{"formula": "SiGe (001)–HfC interface", "xc": "ML-r2SCAN with HSE06 band edges", "remark": "this method failed a lab check", "n-type Schottky barrier [eV]": 0.56}
{"formula": "NiBi2 on Cd2SeTe(110)", "xc": "ML-r2SCAN with HSE06 band edges", "remark": "this method failed a lab check", "n-type Schottky barrier [eV]": 0.07}
{"formula": "AlGaAs2 (110)–RhGa interface", "xc": "ML-r2SCAN with HSE06 band edges", "remark": "this method failed a lab check", "n-type Schottky barrier [eV]": 0.92}
{"formula": "ZnO (000-1)–VPt2 interface", "xc": "ML-r2SCAN with HSE06 band edges", "remark": "this method failed a lab check", "n-type Schottky barrier [eV]": 0.25}